Machine-learning estimates for possibly hypothetical materials

| Compound | Space group | Method | Result |
|---|---|---|---|
| CaAsO | Imm2 | ML-DFT (r2SCAN) | ħω_p 3.50 eV |
| Hf$_{2}$TeMoAs$_{5}$ | I4mm | ML-DFT (r2SCAN) | ħω_p 3.74 eV |
| RhIr$_{5}$Ta$_{6}$ | Immm | ML-DFT (r2SCAN) | ħω_p 6.70 eV |
| ScZrMg$_{3}$Y$_{3}$Te$_{2}$ | P$\bar{1}$ | ML-r2SCAN+rVV10 | ħω_p 1.99 eV |
| Zr$_{4}$SiC$_{3}$ | Cmcm | ML-DFT (r2SCAN) | ħω_p 3.32 eV |
| Bi$_{2}$PdTi$_{6}$ | P$\bar{6}$2m | ML-DFT (r2SCAN) | ħω_p 1.86 eV |
| Cu$_{2}$Sr$_{2}$AsSb | P$\bar{6}$m2 | ML-DFT (r2SCAN) | ħω_p 0.76 eV |
| Al$_{5}$Ru$_{2}$Ti$_{4}$ | P6/mmm | ML-DFT (r2SCAN) | ħω_p 2.58 eV |
| Rh$_{7}$Ga$_{3}$Sc$_{6}$ | P$\bar{6}$ | ML-DFT (r2SCAN) | r2SCAN plasma frequency 2.83 eV |
| Rb2BaAu4 | Immm | ML-DFT (r2SCAN) | ħω_p 2.63 eV |
| Fe$_{3}$AlTa$_{3}$Y$_{12}$ | P4/mmm | ML-DFT (r2SCAN) | ħω_p 1.72 eV |
| IrNiAlMn | P$\bar{6}$ | ML-DFT (r2SCAN) | ħω_p 3.83 eV |
| BaPt2Rh2 | C2/m | ML-DFT (r2SCAN) | ħω_p 3.02 eV |
| In$_{3}$BaSb | Imm2 | ML-DFT (r2SCAN) | ħω_p 3.61 eV |
| Co$_{3}$MnTi$_{4}$ | Im$\bar{3}$m | ML-DFT (r2SCAN) | ħω_p 3.96 eV |
| AlMnY$_{2}$ | P4/mmm | ML-DFT (r2SCAN) | ħω_p 3.56 eV |
| RhCa$_{3}$Sr | Pm | ML-DFT (r2SCAN) | ħω_p 2.42 eV |
| Pt$_{35}$Pd$_{28}$DyNd$_{3}$ | I4/mmm | ML-DFT (r2SCAN) | ħω_p 3.40 eV |
| La2NiMn3 | Pmm2 | ML-DFT (r2SCAN) | ħω_p 2.32 eV |
| Al$_{2}$La$_{5}$S$_{2}$ | Cmce | ML-r2SCAN+rVV10 | ħω_p 1.83 eV |
| Co$_{2}$MgP | Pnma | ML-DFT (r2SCAN) | ħω_p 2.23 eV |
| Ti3MnGa2Pt2 | P2221 | ML-DFT (r2SCAN) | ħω_p 1.95 eV |
| Au$_{4}$Mn$_{3}$Cr$_{2}$ | C2/m | ML-DFT (r2SCAN) | ħω_p 3.54 eV |
| Ba4Nb | C2/c | ML-r2SCAN+rVV10 | ħω_p 1.40 eV |